Machine-learning estimates, not calculations

YPo(100)/TiN(100) stack | ML-estimated r2SCAN+rVV10 | W_sep: 0.84 J m⁻²
P4/mmm CoPt(001) on F-43m CdTe(110) | ML-estimated r2SCAN+rVV10 (remark: this method failed a lab check: work of separation) | W_sep: 1.71 J m⁻²